According to ML-r2SCAN, TiFe12 in I4/mmm has a ρ × λ (best axis) of 13.4 ×10⁻¹⁶ Ω m².

According to ML-r2SCAN, LaTiRh2Ga2 in P-3m1 has a ρ × λ (best axis) of 12.3 ×10⁻¹⁶ Ω m².

According to ML-r2SCAN, Sr12Mg5Sc10In3Ga6 in P4/n has a ρ × λ (best axis) of 39.6 ×10⁻¹⁶ Ω m².

According to ML-r2SCAN+rVV10, LaY4P3PtSe in I-4m2 has a ρ × λ (best axis) of 23.5 ×10⁻¹⁶ Ω m².

According to ML-r2SCAN, La9Mg2Cd4Pt12 in P-1 has a ρ × λ (best axis) of 22.3 ×10⁻¹⁶ Ω m².

According to ML-r2SCAN, ordered Mg0.5Zn0.5Ga in R3m has a ρ × λ (best axis) of 10.6 ×10⁻¹⁶ Ω m².

At the ML-r2SCAN level, SrCuLi6 in P4/mmm shows a ρ × λ (best axis) of 13.9 ×10⁻¹⁶ Ω m².

According to ML-r2SCAN, In2Fe2Ir in C2/m has a ρ × λ (best axis) of 13.9 ×10⁻¹⁶ Ω m².

At the ML-r2SCAN level, PrY9Zn3Ga6Hg6 in P4mm shows a ρ × λ (best axis) of 24.8 ×10⁻¹⁶ Ω m².

According to ML-r2SCAN, LaY3In2 in Pmc21 has a ρ × λ (best axis) of 31.5 ×10⁻¹⁶ Ω m².

According to ML-r2SCAN, Ba2Pt4CuGa3 in P-4m2 has a ρ × λ (best axis) of 13.2 ×10⁻¹⁶ Ω m².

At the ML-r2SCAN level, Cu2Ag3Pd4Pt3Au6 in P-1 shows a ρ × λ (best axis) of 12.0 ×10⁻¹⁶ Ω m².

At the ML-r2SCAN level, V16GeB4Sb3 in P4/m shows a ρ × λ (best axis) of 19.7 ×10⁻¹⁶ Ω m².

At the ML-r2SCAN level, MgNb10Au2 in Fmmm shows a ρ × λ (best axis) of 9.2 ×10⁻¹⁶ Ω m².

According to ML-r2SCAN, Sr3Ca2Mg2 in C2/m has a ρ × λ (best axis) of 19.0 ×10⁻¹⁶ Ω m².

At the ML-r2SCAN level, Ag4OsPdAu16 in C2/m shows a ρ × λ (best axis) of 13.7 ×10⁻¹⁶ Ω m².